{"compound": "LaZnON", "space_group": "P3m1", "method": "ML-r2SCAN", "electron band mass [m_0]": 0.48}
{"compound": "MgGeN2", "space_group": "I-42d", "method": "ML-r2SCAN", "electron band mass [m_0]": 0.266}
{"compound": "Na3ZrF7", "space_group": "P4", "method": "ML-r2SCAN", "electron band mass [m_0]": 10.0}
{"compound": "RbKAgF6", "space_group": "Cm", "method": "ML-r2SCAN", "electron band mass [m_0]": 6.8}